Li₁₅Ta₁₆O₄₈ (R3)
functional: ML-r²SCAN
shear modulus: 83 GPa

silicon in nickel at 500 K
functional: ML-r²SCAN
free energy of segregation to grain boundaries: -0.4 eV

C₄H₁₆I₄N₂O₂Cd (010) (P2₁/c), from the bulk band edges
functional: ML-r²SCAN+rVV10
ionization energy: 6.0 eV

Ti5Si4 (P41212), (111) surface
functional: ML-RPBE
adsorption energy of H by RPBE: -0.9 eV